Estimated by a model fitted to DFT

R32 Ni3S2(10-11) on P63/mmc MoS2(0001) by ML-estimated r²SCAN+rVV10 (remark: this method failed a lab check: work of separation) → work of separation per unit area 0.5 J/m²
ScRh3(110)/ruthenium disulfide (100) by ML-estimated r²SCAN+rVV10 (remark: this method failed a lab check: work of separation) → work of separation per unit area 2.6 J/m²
Zr5Te4(110)/Co2AlSi2(11-20) by ML-estimated r²SCAN+rVV10 → work of separation per unit area 1.4 J/m²
Pnma CaSnO3(010) on Pm-3m KMgH3(110) by ML-estimated r²SCAN+rVV10 → work of separation per unit area 1.6 J/m²